Surrogate-model predictions

Ag (110) on top of Gd2Sn2O7 (110) by ML-predicted r2SCAN+rVV10 (remark: this method failed a lab check: work of separation) → work of separation 0.74 J m⁻²
PdCoO2 (0001) on top of SnO2 (101) by ML-predicted r2SCAN+rVV10 (remark: this method failed a lab check: work of separation) → work of separation 3.2 J m⁻²
TiIr3 (100) on top of tetragonal ZrO2 (100) by ML-predicted r2SCAN+rVV10 (remark: this method failed a lab check: work of separation) → work of separation 2.2 J m⁻²
GeSb2Te4 (0001) on top of TiO2 (101) [I4_1/amd] by ML-predicted r2SCAN+rVV10 → work of separation 0.26 J m⁻²
Pm-3m HoHg(111) on Pbcn W2C(010) by ML-predicted r2SCAN+rVV10 → work of separation 3.8 J m⁻²
CuAu3 (100) on top of Ba2OTe (001) by ML-predicted r2SCAN+rVV10 (remark: this method failed a lab check: work of separation) → work of separation 0.89 J m⁻²
TiAl (110) on top of Pt2Si (100) by ML-predicted r2SCAN+rVV10 → work of separation 3.66 J m⁻²
ScAlN2 (110) [wurtzite (10-10)] on top of BAs (110) by ML-predicted r2SCAN+rVV10 → work of separation 2.51 J m⁻²
Im-3m W(100) on P63/mmc Tc(10-10) by ML-predicted r2SCAN+rVV10 → work of separation 5.59 J m⁻²
trigonal SiO2 (01-11) on top of P2O5 (100) by ML-predicted r2SCAN+rVV10 → work of separation 0.29 J m⁻²
Pm-3m YbPd(111) on P6/mmm YSi2(10-10) by ML-predicted r2SCAN+rVV10 → work of separation 2.89 J m⁻²
P4/mbm Mo3B2(100) on Pna21 ZnCl2(010) by ML-predicted r2SCAN+rVV10 (remark: this method failed a lab check: work of separation) → work of separation 2.17 J m⁻²